Machine-learning estimates, not calculations

{"formula": "HfO2", "case": "Se_O–V_O complex [+2], polar orthorhombic", "xc": "ML-predicted r2SCAN", "migration barrier [eV]": 1.99}
{"formula": "4H-SiC", "sg": "P63mc", "case": "Al on C's site next to Ti on Si's site", "xc": "ML-HSE06", "binding energy with pair and constituents neutral [eV]": 0.6}